Machine-learning estimates, not calculations

Formula, Method, Remark, Result
AgTaF6 (001) deposited on BaAgSb (10-10), ML-r²SCAN+rVV10, -, work of interfacial separation 1.31 J/m^2
Ir2Si (001) deposited on triclinic HfZrO4 (001) [baddeleyite (001)], ML-r²SCAN+rVV10, this method failed a lab check: work of separation, work of interfacial separation 1.64 J/m^2
Pm-3m TiRu(110) on R-3m RbTbSe2(10-14), ML-r²SCAN+rVV10, this method failed a lab check: work of separation, work of interfacial separation 1.49 J/m^2
Pt(001) on Al2SiO5(001) (andalusite structure), ML-r²SCAN+rVV10, this method failed a lab check: a work of adhesion's change between two substrates, work of separation (WoS) 0.96 J/m^2
bismite-structured Bi2O3 (−101)–TiN (001) interface, ML-r²SCAN+rVV10, this method failed a lab check: a work of adhesion's change between two substrates, work of separation (WoS) 1.26 J/m^2
InP (111)A deposited on Be2C (111), ML-r²SCAN+rVV10, -, work of interfacial separation 0.59 J/m^2
KH (110) deposited on GdScO3 (001), ML-r²SCAN+rVV10, -, work of interfacial separation 0.9 J/m^2
Ba3MgNb2O9 (01-11) deposited on Mg3NF3 (100), ML-r²SCAN+rVV10, -, work of interfacial separation 2.9 J/m^2